At the ML-DFT-r2SCAN level, cubic Al6Mg4O12Se (space group I-43m, cubic) shows an elastic shear modulus of 44.6 GPa.

At the ML-r²SCAN+U level, tetragonal GeK2O5Ti (space group P4/nmm, tetragonal) shows an elastic shear modulus of 40.5 GPa.